Surrogate-model predictions

Q: What does estimated r²SCAN give for interstitial Au (Au_i) diffusion in SiO2 (P3221, trigonal) (α-quartz, q=0)?
A: The migration barrier is 0.31 eV.

Task: estimate the ML-HSE result for migration of the Y_C–Vac_C pair in SiC (P63mc, hexagonal) (4H, q=+1).
Answer: migration barrier 6.13 eV

Task: estimate the ML-predicted HSE result for Re on Ga's site next to interstitial Cl in β-Ga2O3 (C2/m).
Answer: binding energy (positive if they attract) (between neutral defects) 0.92 eV

Task: estimate the ML-r²SCAN result for interstitial Cr (Cr_i) diffusion in Si (Fd-3m, cubic) (diamond-cubic, q=-1).
Answer: migration barrier 0.78 eV